amorphous aluminum strontium oxide (Al0.98Sr0.02O1.49) was studied in ML-r2SCAN+rVV10 (remark: a learned potential made the glass), where its modulus of elasticity equals 159 GPa.
Within ML-r²SCAN, Ca3P2O6(OH)2·2H2O in #9 is found to have an ε_s of 8.3.
Within ML-r²SCAN, a (010)-oriented BiSc2S surface in #57 is found to have a work function φ of 3.90 eV.
C10H13Br2P3O4 in #2 was studied in ML-r2SCAN+rVV10, where its m_e* equals 5.7 m_e.
the HfTe2/single-layer SnS junction was studied in ML-r2SCAN+rVV10 with HSE06 band edges (remark: this method failed a lab check), where its n-type Schottky barrier equals 1.73 eV.
Within ML-r²SCAN, Mg8LaLi16Sb7S32 in #121 is found to have an effective mass of holes of 7.0 m_e.
Bi on Pb's site in Cu2MgPbSe4 in I-4 (in the growth that favours it most) was studied in ML-r2SCAN with HSE06 band edges (remark: further charges may be stable), where its E_form (E_F at midgap) equals 0.37 eV.
Within ML-r2SCAN+rVV10, the InSiS3 homobilayer (remark: this method failed a lab check) is found to have a work of separation of 0.242 J m⁻².
Within an ML model of a dielectric-dependent hybrid+SOC, the junction between β-AlxIn1−xGaO3 (x = 0.75) and β-(AlxGa1−x)2O3 (x = 0.625), pseudomorphic on β-Al0.5Ga1.5O3(−201) (remark: this method failed a lab check) is found to have a conduction band step from β-Al0.75In0.25GaO3 to β-Al1.25Ga0.75O3 of 0.54 eV.
a (001)-oriented Rb3AsSe4 surface in #62 (from the bulk band edges) was studied in ML-HSE06, where its ionization energy equals 4.73 eV.
Within ML-HSE06+SOC, Hg0.5625Cd0.4375S0.375Te0.625/GaSb on GaP0.0625Sb0.9375(001) (remark: this method failed a lab check) is found to have a conduction band step from Hg0.5625Cd0.4375S0.375Te0.625 to GaSb of 0.82 eV.
Within ML-r²SCAN, NiPdAl2O6 in Cmmm (remark: without LO-TO splitting) is found to have an ω_max(Γ) of 757 1/cm.
The dilute limit of S doping in body-centered cubic Ni was studied in ML-r²SCAN, where its solution energy relative to the elemental solute equals 0.43 eV.
Within ML-r2SCAN+rVV10, CuAu (101) deposited on Na2O (111) (antifluorite type) (remark: this method failed a lab check) is found to have a work of separation of 0.58 J m⁻².
Within ML-HSE06+SOC, Ge0.96875Sn0.03125/In0.5Al0.5P on GaAs(001) (remark: this method failed a lab check) is found to have a conduction band step from Ge0.96875Sn0.03125 to In0.5Al0.5P of 0.14 eV.
Within ML-HSE06, a (310)-oriented Al2BaO4 surface in #60 (from the bulk band edges) is found to have an ionization energy of 7.37 eV.